formula & method & remark & density [g/cm³] \\
\hline
non-crystalline Y₂O₃-doped HfO₂ (7.5 mol% Y₂O₃) & ML-r2SCAN+rVV10 & a learned potential made the glass & 8.9 \\
non-crystalline Y₂O₃-SiO₂ (42.5 mol% SiO₂, balance Y₂O₃) & ML-r2SCAN+rVV10 & a learned potential made the glass & 4.6 \\
non-crystalline Zr₀.₅₈Y₀.₄₂OxNy (N/(N+O) = 0.48) & ML-r2SCAN+rVV10 & a learned potential made the glass & 5.3 \\
non-crystalline Nb₂O₅-doped PbO (8.7 mol% Nb₂O₅) & ML-r2SCAN+rVV10 & a learned potential made the glass & 7.6 \\
amorphous B36Ni45Ga19 & ML-DFT (r2SCAN) & a learned potential made the glass & 7.3 \\
non-crystalline Y₂O₃-ZrO₂ (45 mol% ZrO₂, balance Y₂O₃) & ML-r2SCAN+rVV10 & a learned potential made the glass & 5.2 \\
non-crystalline Al₂O₃-TiO₂-Nb₂O₅ (34.7 mol% TiO₂ and 13.2 mol% Nb₂O₅, balance Al₂O₃) & ML-r2SCAN+rVV10 & a learned potential made the glass & 3.7 \\
non-crystalline In₂O₃-TeO₂-Al₂O₃-ZnO (27.2 mol% TeO₂, 12.8 mol% ZnO and 11.2 mol% Al₂O₃, balance In₂O₃) & ML-r2SCAN+rVV10 & a learned potential made the glass & 6.1 \\